Q: What does ML-r2SCAN give for triclinic K5Rb3Au6Se6S4 in No. 2?
A: The centre of the most intense infrared absorption band is 306 cm^-1.

Task: estimate the ML-r2SCAN result for RbPaV2O7 in P4/mmm.
Answer: centre of the most intense infrared absorption band 501 cm^-1

Q: What does ML-r²SCAN and HSE06 give for trigonal NaFeMoO5 in No. 156?
A: The centre of the most intense infrared absorption band is 674 cm^-1.

Q: What does ML-r2SCAN give for orthorhombic PbTbCuSe3 in No. 63?
A: The centre of the most intense infrared absorption band is 109 cm^-1.